ML estimates for real and hypothetical materials (not calculations).

When amorphous Sb89Mg11 oxynitride with 34% N is calculated with an ML model of a learned potential, the mass density (ρ) is 5.04 g/cm³.

When As24Sb6Se70 glass is calculated with an ML model of a learned potential, the mass density (ρ) is 4.39 g/cm³.

We ran an ML model of a learned potential on 52.4La2O3–38.1Al2O3–9.5MgO glass (mol%) and found that its mass density (ρ) is 4.97 g/cm³.

We ran an ML model of a learned potential on Ta0.55Si0.45O1.655N0.414 glass and found that its mass density (ρ) is 5.19 g/cm³.

We ran an ML model of a learned potential on amorphous Ge43Si18Se22Te17 and found that its mass density (ρ) is 4.47 g/cm³.

We ran an ML model of a learned potential on amorphous Al70Si30 oxynitride with 35% N and found that its mass density (ρ) is 2.90 g/cm³.

When Si0.57Sr0.43O0.886N0.456 glass is calculated with an ML model of a learned potential, the mass density (ρ) is 3.59 g/cm³.

We ran an ML model of a learned potential on Ge37Te32Se31 glass and found that its mass density (ρ) is 4.80 g/cm³.

When Ge16Si7Se54S23 glass is calculated with an ML model of a learned potential, the mass density (ρ) is 3.27 g/cm³.

When amorphous As60Al40 oxynitride with 5% N is calculated with an ML model of a learned potential, the mass density (ρ) is 3.39 g/cm³.

When amorphous As28Ge13Al11Te48 is calculated with an ML model of a learned potential, the mass density (ρ) is 5.01 g/cm³.

When Si22Sb9Te62Se7 glass is calculated with an ML model of a learned potential, the mass density (ρ) is 4.65 g/cm³.